formula  symmetry  method  lowest plasmon excitation energy [eV]
rhombohedral Y$_8$GaLa$_3$Te$_4$  R3m, No. 160  ML-r²SCAN+rVV10  13.5
tetragonal Ba$_3$Ca$_3$La$_9$Y  P4/mnc, No. 128  ML-r2SCAN  8.7